# Learned estimates of DFT results (not first-principles results)

largely disordered LaMg electrode on amorphous silica by ML-r2SCAN (remark: a learned potential made the glass; this method failed a lab check) -> effective work function 3.08 eV
crystalline AgNi on amorphous Al2O3 with 4.5 O/nm² between them by ML-r2SCAN (remark: a learned potential made the glass; this method failed a lab check) -> effective work function 5.67 eV
crystalline Zr3Mo on amorphous SiO2 by ML-r2SCAN (remark: a learned potential made the glass; this method failed a lab check) -> effective work function 3.58 eV
crystalline ScTa on amorphous HfO2 with 4.5 O/nm² between them by ML-r2SCAN (remark: a learned potential made the glass; this method failed a lab check) -> effective work function 3.51 eV
Cd3Nb electrode on amorphous silica by ML-r2SCAN (remark: a learned potential made the glass; this method failed a lab check) -> effective work function 3.79 eV
Tc3Ta electrode on amorphous silica by ML-r2SCAN (remark: a learned potential made the glass; this method failed a lab check) -> effective work function 4.12 eV
largely disordered RhLu electrode on amorphous alumina by ML-r2SCAN (remark: a learned potential made the glass; this method failed a lab check) -> effective work function 3.51 eV
Cd3Fe electrode on amorphous zirconia by ML-r2SCAN (remark: a learned potential made the glass; this method failed a lab check) -> effective work function 3.89 eV
largely disordered BaLa on amorphous Al2O3 by ML-r2SCAN (remark: a learned potential made the glass; this method failed a lab check) -> effective work function 3.19 eV
crystalline Ag3Pb electrode on amorphous hafnium oxide, with 4.5 O/nm² at the interface by ML-r2SCAN (remark: a learned potential made the glass; this method failed a lab check) -> effective work function 5.53 eV
crystalline TaTc electrode on amorphous zirconia, with 7 O/nm² at the interface by ML-r2SCAN (remark: a learned potential made the glass; this method failed a lab check) -> effective work function 4.10 eV
RuW electrode on amorphous zirconia, with 2 O/nm² at the interface by ML-r2SCAN (remark: a learned potential made the glass; this method failed a lab check) -> effective work function 4.30 eV
Co3Fe on amorphous SiO2 by ML-r2SCAN (remark: a learned potential made the glass; this method failed a lab check) -> effective work function 4.21 eV
crystalline Ag3Pd electrode on amorphous zirconia by ML-r2SCAN (remark: a learned potential made the glass; this method failed a lab check) -> effective work function 4.50 eV
crystalline ZrWN2 on amorphous HfO2 with 4.5 O/nm² between them by ML-r2SCAN (remark: a learned potential made the glass; this method failed a lab check) -> effective work function 4.40 eV
largely disordered NiPd electrode on amorphous zirconia by ML-r2SCAN (remark: a learned potential made the glass; this method failed a lab check) -> effective work function 4.67 eV
crystalline Cu3Tl electrode on amorphous zirconia by ML-r2SCAN (remark: a learned potential made the glass; this method failed a lab check) -> effective work function 4.11 eV
Ru3Zr on amorphous Al2O3 by ML-r2SCAN (remark: a learned potential made the glass; this method failed a lab check) -> effective work function 4.17 eV
ZrTa electrode on amorphous hafnium oxide by ML-r2SCAN (remark: a learned potential made the glass; this method failed a lab check) -> effective work function 3.54 eV
crystalline Zr3NbN4 electrode on amorphous hafnium oxide, with 4.5 O/nm² at the interface by ML-r2SCAN (remark: a learned potential made the glass; this method failed a lab check) -> effective work function 4.34 eV
crystalline Pd3Ir electrode on amorphous alumina, with 7 O/nm² at the interface by ML-r2SCAN (remark: a learned potential made the glass; this method failed a lab check) -> effective work function 6.49 eV
Sn3Pb electrode on amorphous alumina by ML-r2SCAN (remark: a learned potential made the glass; this method failed a lab check) -> effective work function 4.25 eV
crystalline Ru3WC4 on amorphous Al2O3 by ML-r2SCAN (remark: a learned potential made the glass; this method failed a lab check) -> effective work function 4.43 eV
largely disordered PbTi electrode on amorphous zirconia by ML-r2SCAN (remark: a learned potential made the glass; this method failed a lab check) -> effective work function 3.74 eV
Tl3Ta electrode on amorphous hafnium oxide by ML-r2SCAN (remark: a learned potential made the glass; this method failed a lab check) -> effective work function 3.87 eV
La3Pd electrode on amorphous alumina by ML-r2SCAN (remark: a learned potential made the glass; this method failed a lab check) -> effective work function 3.40 eV
Mo on amorphous ZrO2 by ML-r2SCAN (remark: a learned potential made the glass; this method failed a lab check) -> effective work function 4.03 eV
crystalline NbZrN2 electrode on amorphous hafnium oxide by ML-r2SCAN (remark: a learned potential made the glass; this method failed a lab check) -> effective work function 3.48 eV
Ru3Os electrode on amorphous hafnium silicate by ML-r2SCAN (remark: a learned potential made the glass; this method failed a lab check) -> effective work function 4.63 eV
crystalline V3ScN4 on amorphous ZrO2 with 2 O/nm² between them by ML-r2SCAN (remark: a learned potential made the glass; this method failed a lab check) -> effective work function 4.25 eV
Be3In electrode on amorphous alumina by ML-r2SCAN (remark: a learned potential made the glass; this method failed a lab check) -> effective work function 3.67 eV
LaW on amorphous HfO2 by ML-r2SCAN (remark: a learned potential made the glass; this method failed a lab check) -> effective work function 3.28 eV